However they are worded, all statements below give machine-learned estimates of the named method's results, not calculations or measurements. Some random noise has been added.

Applied to Ir(111) on Al-terminated Ti$_{3}$AlC$_{2}$(0001) with 7.0e14 B atoms per square centimetre trapped beneath the film (remark: not checked against measurements), ML-DFT-r2SCAN gives the separation energy per unit area (after relaxation, impurity kept on the side that minimizes the energy) as 3.96 J m⁻².
Within the ML-DFT-HSE06 approximation, the pair binding energy (energy released on pairing) for neutral defects for the (S_Ge + Ta_i) complex in zincblende SiGe (long-range-ordered alloy) takes the value 1.5 eV.
For one Be atom in place of a host Si atom at the Si(110) face beneath a layer of HfGe (FeB type) (remark: an idealized interface), the segregation energy per dopant atom expected from ML-DFT-r2SCAN is -2.54 eV.
For reference, the ML-DFT-r2SCAN segregation energy (final minus initial energy as the dopant leaves the semiconductor interior for the best interface site) for the TiN/Si(110) interface with Sb occupying one Si site (remark: an idealized interface) is about -1.2 eV.
The entry for a vacant site bordered by two In and one B in substitutional positions in diamond cubic silicon (Fd$\bar{3}$m) records the ML-DFT-HSE06 total binding energy (energy released on assembling the neutral cluster from isolated neutral defects) as 3.62 eV.
We consider the Cd(0001)-on-SnO(001) interface carrying 8.7e14 atoms/cm² of H (remark: not checked against measurements), for which the ML-DFT-r2SCAN relaxed separation work (lower of the values for leaving the impurity on the film or on the substrate) is about 0.0 J m⁻².
The ML-DFT-HSE06 data give the E_bind (positive means attraction) for neutral defects for an Al dopant on a Si site adjacent to interstitial W (Al_Si–Wᵢ) in zincblende Si₀.₅Ge₀.₅ (F-43m, an ordered alloy) as about 1.2 eV.
